Estimated by a model fitted to DFT

cubic ZnAl<sub>2</sub>O<sub>4</sub>(100) with a bcc Mo(110) overlayer; ML-estimated r2SCAN+rVV10 (remark: this method failed a lab check: work of separation); work of separation (WoS) 2.59 J/m^2
scheelite CaWO<sub>4</sub>(001) with a hexagonal C(0001) overlayer; ML-estimated r2SCAN+rVV10 (remark: this method failed a lab check: work of separation); work of separation (WoS) 0.31 J/m^2
P213 RhSi(111) on Fm-3m RbBr(100); ML-estimated r2SCAN+rVV10 (remark: this method failed a lab check: work of separation); work of separation (WoS) 0.61 J/m^2
film of Ni(001) on Mg-terminated aluminium diboride-type MgB<sub>2</sub>(0001); ML-estimated r2SCAN+rVV10 (remark: this method has passed no lab check, and failed one on pairs that react); interfacial cleavage energy 3.54 J/m^2
hexagonal Nb<sub>5</sub>N<sub>6</sub>(10-10) with an orthorhombic PtGe(011) overlayer; ML-estimated r2SCAN+rVV10; work of separation (WoS) 2.58 J/m^2
rhombohedral RbSmSe<sub>2</sub>(10-14) with an orthorhombic Co<sub>2</sub>Si(101) overlayer; ML-estimated r2SCAN+rVV10 (remark: this method failed a lab check: work of separation); work of separation (WoS) 1.5 J/m^2
Cmcm YGe(001) on P-421c Pd4Se(100); ML-estimated r2SCAN+rVV10; work of separation (WoS) 3.6 J/m^2
Pm-3n V3Si(100) on P4/mmm NbIr(101); ML-estimated r2SCAN+rVV10; work of separation (WoS) 4.78 J/m^2
cubic ScB<sub>12</sub>(111) with a C49 ZrSi<sub>2</sub>(010) overlayer; ML-estimated r2SCAN+rVV10; work of separation (WoS) 4.52 J/m^2
P-3m1 Nd2O3(0001) on I-42d MgSiAs2(110); ML-estimated r2SCAN+rVV10; work of separation (WoS) 1.01 J/m^2
Cmc21 WP2(111) on Fm-3m Cu(111); ML-estimated r2SCAN+rVV10; work of separation (WoS) 2.61 J/m^2
I4/mmm In(101) on P4/nmm BaHCl(101); ML-estimated r2SCAN+rVV10 (remark: this method failed a lab check: work of separation); work of separation (WoS) 0.45 J/m^2
cubic YPo(100) with a bcc W(110) overlayer; ML-estimated r2SCAN+rVV10; work of separation (WoS) 1.93 J/m^2
hexagonal AuSn(0001) with a cubic LaNi<sub>2</sub>(111) overlayer; ML-estimated r2SCAN+rVV10; work of separation (WoS) 2.74 J/m^2
trigonal HfS<sub>2</sub>(0001) with a tetragonal TiGa<sub>3</sub>(001) overlayer; ML-estimated r2SCAN+rVV10 (remark: this method failed a lab check: work of separation); work of separation (WoS) 0.97 J/m^2
rock-salt NaH(100) with an orthorhombic Cu<sub>3</sub>Ge(001) overlayer; ML-estimated r2SCAN+rVV10 (remark: this method failed a lab check: work of separation); work of separation (WoS) 0.62 J/m^2
F-43m CdS(100) on Immm Li2PdO2(001); ML-estimated r2SCAN+rVV10; work of separation (WoS) 0.65 J/m^2
Pm-3n V3Sn(100) on I-4 Zr3Te(100); ML-estimated r2SCAN+rVV10; work of separation (WoS) 3.31 J/m^2
hexagonal Ru(10-10) with a cubic Ir(110) overlayer; ML-estimated r2SCAN+rVV10; work of separation (WoS) 5.45 J/m^2
cubic Cu<sub>3</sub>VS<sub>4</sub>(110) with a zinc-blende AlSb(110) overlayer; ML-estimated r2SCAN+rVV10; work of separation (WoS) 0.8 J/m^2
hexagonal Hf(0001) with a cubic RhSi(100) overlayer; ML-estimated r2SCAN+rVV10; work of separation (WoS) 4.13 J/m^2
trigonal HfS<sub>2</sub>(0001) with a TiSi<sub>2</sub>(001) [Fddd] overlayer; ML-estimated r2SCAN+rVV10 (remark: this method failed a lab check: work of separation); work of separation (WoS) 0.7 J/m^2
TaN(10-10) [P-62m] with a trigonal V<sub>6</sub>C<sub>5</sub>(0001) overlayer; ML-estimated r2SCAN+rVV10; work of separation (WoS) 4.7 J/m^2
tetragonal Ir<sub>3</sub>Si(001) with a hexagonal Tc(10-11) overlayer; ML-estimated r2SCAN+rVV10; work of separation (WoS) 5.97 J/m^2
cubic MgPd(110) with an orthorhombic Ag<sub>3</sub>Sn(021) overlayer; ML-estimated r2SCAN+rVV10; work of separation (WoS) 1.98 J/m^2
triclinic Fe<sub>3</sub>Al<sub>2</sub>Si<sub>3</sub>(001) with an orthorhombic BaAg<sub>2</sub>(011) overlayer; ML-estimated r2SCAN+rVV10 (remark: this method failed a lab check: work of separation); work of separation (WoS) 2.01 J/m^2
cubic BaNbO<sub>3</sub>(110) with a cubic Fe(111) overlayer; ML-estimated r2SCAN+rVV10; work of separation (WoS) 1.95 J/m^2
orthorhombic Ag<sub>2</sub>O<sub>3</sub>(010) with a vacancy-ordered double perovskite Cs<sub>2</sub>ZrCl<sub>6</sub>(110) overlayer; ML-estimated r2SCAN+rVV10; work of separation (WoS) 0.56 J/m^2
P43212 Y2Ge2O7(001) on I41/a HfGeO4(001); ML-estimated r2SCAN+rVV10; work of separation (WoS) 1.35 J/m^2
cubic MgPd(110) with a tetragonal WB(112) overlayer; ML-estimated r2SCAN+rVV10; work of separation (WoS) 2.83 J/m^2
tetragonal Ni<sub>3</sub>P(110) with a tetragonal TaP(001) overlayer; ML-estimated r2SCAN+rVV10; work of separation (WoS) 4.37 J/m^2
cubic SrF<sub>2</sub>(111) with a cubic TbHg(100) overlayer; ML-estimated r2SCAN+rVV10 (remark: this method failed a lab check: work of separation); work of separation (WoS) 0.67 J/m^2